At the ML-r2SCAN level, the (10-11) surface plane of hexagonal Cu5Zr in P6/mmm, hexagonal shows a r2SCAN-calculated adsorption energy E_ads for HCOO of -2.88 eV.
According to ML-r2SCAN, the (011) surface plane of orthorhombic Nb2Si6W in C222, orthorhombic has a F adsorption energy (r2SCAN) of -1.32 eV.